Machine-learning estimates, not calculations

* monoclinic HfO2 (P21/c), Si on O's site next to W on Hf's site: ML-predicted HSE06 (remark: shallow levels aren't counted) thermodynamic charge transition level (-3/-4) from the valence band 5.55 eV
* alpha-Al2O3 (R-3c), Sn_Al substitutional defect adjacent to an extra N atom between lattice sites: estimated HSE06 (remark: shallow levels aren't counted) 0/-2 thermodynamic level (from VBM) 6.23 eV
* hexagonal La2O3, substitutional F on the O sublattice next to Zr substituting for La: ML-HSE06 (remark: shallow levels aren't counted) transition level above valence band (0/-2) 5.03 eV
* hafnon, HfSiO4, complex of a C_O substitution and Ge replacing a Hf atom: ML-HSE06 (remark: shallow levels aren't counted) transition level for +4/+2 relative to the VBM 2.3 eV
* monoclinic ZrO2, Mg-on-Zr substitution immediately neighbouring one Y atom in place of a host Zr atom: ML-estimated HSE06 (remark: shallow levels aren't counted) transition level above valence band (+1/0) 0.62 eV
* quartz (SiO2) (P3221), Ge on Si's site next to interstitial Cu: estimated HSE06 (remark: shallow levels aren't counted) ε(+1/-1) above the valence band maximum 5.02 eV
* 4H-SiC (P63mc), H on C's site next to vanadium (V, which isn't a vacancy) on Si's site: estimated HSE06 hybrid DFT (remark: shallow levels aren't counted) (0/+) level relative to the valence band maximum 0.33 eV
* diamond cubic Si, complex of a F_Si substitution and a Se_Si substitution: ML-estimated HSE06 (remark: shallow levels aren't counted) ε(+1/0) − E_V 0.9 eV
* molybdenite (MoS2) (P63/mmc), Si at a site normally held by Mo next to Be substituting for Mo: ML-predicted HSE06 (remark: shallow levels aren't counted) -1/-2 ionization level above the VBM 0.53 eV
* wurtzite AlN (P63mc), complex of barium in place of one aluminum atom and substitutional antimony on the aluminum sublattice: surrogate HSE06 (remark: shallow levels aren't counted) transition level above valence band (+3/+2) 0.19 eV
* diamond, one F atom in an interstitial position and Mg on the C sublattice on neighbouring sites: estimated HSE06 (remark: shallow levels aren't counted) -1/-2 charge-state transition energy above the VBM 3.91 eV
* wurtzite GaN, interstitial Be next to interstitial Fe: ML-estimated HSE06 (remark: shallow levels aren't counted) transition level above valence band (+3/+2) 1.55 eV